Nb3V3Rh2 (R32)
functional: ML-r²SCAN
bulk elastic modulus: 220 GPa

crystalline Mg3Os gate on a-HfO2
functional: ML-r²SCAN
remark: a learned potential made the glass; this method failed a lab check
WF_eff: 3.5 eV

monolayer MoSe2 on TiS2
functional: ML-r2SCAN+rVV10 with HSE06 band edges
remark: this method failed a lab check
n-type Schottky barrier height: 1.7 eV

a-S83Si17
functional: ML-r2SCAN+rVV10
remark: a learned potential made the glass
Young's modulus: 11 GPa